Machine-learning estimates, not calculations

LaSn<sub>3</sub>(100) (Pm-3m)/Ag<sub>2</sub>SiS<sub>3</sub>(001) (P2<sub>1</sub>/c) junction by ML-r2SCAN+rVV10 (remark: this method failed a lab check: work of separation) => work of separation 1.18 J m-2
ThGe(100) (Fm-3m)/Sb<sub>2</sub>Te(0001) (P-3m1) junction by ML-r2SCAN+rVV10 => work of separation 0.88 J m-2